Estimates, from a fitted model

Columns: ML-estimated bulk modulus [GPa]; ML-estimated nanoindentation hardness [GPa]; ML-estimated formation enthalpy [eV atom⁻¹]; ML-estimated volume per atom [Å³]
SmGa₃In₄O₁₂ is 182 10 -2.28 12.07
Zn₀.₇₅Co₀.₂₅O (#186) is 139 4.8 -1.68 11.95
Li₃Fe(PO₄)₂ is 80 5.7 -2.47 10.49
V₀.₇₂Cr₀.₂₈ (#229) is 178 3.8 -0.03 13.28
Cr₂Si₂As is 129 6.7 -0.27 13.71
BaCe₀.₆Y₀.₀₉La₀.₂₁In₀.₁O₂.₈ is 97 6.4 -3.39 17.21
Ta₀.₉₅Zr₀.₀₅C is 341 21 -0.75 11.09
ErAgO2 (R-3m) is 123 4.9 -2.53 15.87
LaNi₂GeN is 137 6.1 -0.79 14.71
RuB4 is 275 21 -0.22 7.93
LaNbOs is 128 4.8 -0.19 21.5
Hf₂AsN is 188 9 -1.45 15.30
Sr₃Sc₂O₆ is 112 7.5 -3.48 14.89
KZnBi is 26.3 1.2 -0.36 32.1
Mn₂SO₆ is 67 5.4 -1.81 12.03
RbErBeO₃ is 92 6.5 -3.11 14.55
Mn₂CoReO₆ is 142 7.5 -1.78 11.14
Ta₅C₆ is 326 19 -0.69 10.97
ReAgCoMn is 161 3.7 0.11 14.31
Ga9As7P2 is 77 7.2 -0.44 22.1
ZrNb2 (Fd-3m) is 142 3.2 -0.04 19.80
Ti3MnZn3Se10 is 50 2.4 -1.02 22.7
Cs₂CdF₄ is 35.2 1.2 -2.77 20.9
Rb2SeBr6 is 16.1 0.79 -1.03 32.4
ZnGa₂ is 65 2.4 -0.06 17.78
CsSi₃Ni is 51 5.8 -0.19 21.5
Ta₁.₉₅Ti₀.₀₅H₀.₉₄ is 206 7.5 -0.12 12.95
Cr4LiO8Y is 184 14 -2.69 10.40
BaNiBiO₅ is 90 5.5 -1.62 14.32
CaNb₂Cl₁₂ is 12.5 1.2 -1.63 27.3
Ta₀.₁₇Fe₀.₈₃ is 177 8 -0.08 12.67
Li7NbO6 is 90 4.9 -2.40 9.12